# Output of a DFT surrogate

## SrZnGa2S5 in #33
ML-DFT-r2SCAN results
ΔE_f: -1.2 eV/atom

## LaBTeO5 in #162
ML-r²SCANh results
ΔE_f: -2.4 eV/atom

## DyNi2Si2 in I4/mmm
ML-DFT-r2SCAN results
ΔE_f: -0.9 eV/atom

## Li2Si2O5 in #57
ML-DFT-r2SCAN results
ΔE_f: -2.8 eV/atom

## Ga3Te2Se in #149
ML-r²SCAN+rVV10 results
ΔE_f: -0.5 eV/atom

## GdIn2Ga3Si3Te3Se3 in #2
ML-DFT-r2SCAN results
ΔE_f: -0.6 eV/atom

## Mn3UCl8 in #166
ML-r²SCAN+U+rVV10 results
ΔE_f: -1.8 eV/atom

## La2Gd2O5 in #166
ML-DFT-r2SCAN results
ΔE_f: -3.4 eV/atom

## KTlCdSb2PbCl12 in #149
ML-r²SCAN+rVV10 results
ΔE_f: -1.3 eV/atom

## Ba3Fe2TiO8 in P-1
ML-DFT-r2SCAN results
ΔE_f: -2.7 eV/atom

## Sc3Sn2 in #121
ML-DFT-r2SCAN results
ΔE_f: -0.7 eV/atom

## MgNi8Zn2 in #12
ML-DFT-r2SCAN results
ΔE_f: -0.1 eV/atom